Surrogate-model predictions

Cu3Au(100) (Pm-3m)/SrMoO4(001) (I41/a) interface | ML-estimated r2SCAN+rVV10 (remark: this method failed a lab check: work of separation) | W_sep: 0.89 J/m^2
Mo2N(001) (I41/amd)/MgAg(110) (Pm-3m) interface | ML-estimated r2SCAN+rVV10 | W_sep: 2.31 J/m^2
NdPt2(110) (Fd-3m)/NdScO3(100) (Pnma) interface | ML-estimated r2SCAN+rVV10 (remark: this method failed a lab check: work of separation) | W_sep: 1.82 J/m^2
RbCl(100) (Fm-3m)/CaZnF4(001) (I41/a) interface | ML-estimated r2SCAN+rVV10 | W_sep: 0.36 J/m^2